Crystal	Space group	Case	Theory	Ionization energy [eV]
VAgK2S4	Fddd, No. 70	(011)-oriented surface, from the bulk band edges	ML-HSE06	4.8
Fe3Y3SrH2F22	P-1, No. 2	(1-12)-oriented surface, from the bulk band edges	ML-HSE06	10.2
AsOCl	P2_1/c, No. 14	(001)-oriented surface, from the bulk band edges	ML-r2SCAN	6.9
TiSi8N12	Pm	(11-2) surface, from the bulk band edges	ML-r2SCAN	6.2
FeCdSrF7	P2/c, No. 13	(001)-oriented surface, from the bulk band edges	ML-r2SCAN+U	8.3
CeLi8S6	R-3, No. 148	(21-31)-oriented surface, from the bulk band edges	ML-HSE06	5.8
LaSbS3	P21/c	(11-1) surface, from the bulk band edges	ML-HSE06	5.7
AlLiSiTe4	I-4, No. 82	(100)-oriented surface, from the bulk band edges	ML-HSE06	6.1
SnIBr	P1, No. 1	(1-31)-oriented surface, from the bulk band edges	ML-HSE06	6.3
SbSiSe3	R-3, No. 148	(10-14)-oriented surface, from the bulk band edges	ML-HSE06	5.2
CdMg5O6	C2/m, No. 12	(010)-oriented surface, from the bulk band edges	ML-r2SCAN	5.2
Sr3Ga2Se6O18	R-3c, No. 167	(10-11)-oriented surface, from the bulk band edges	ML-HSE06	7.2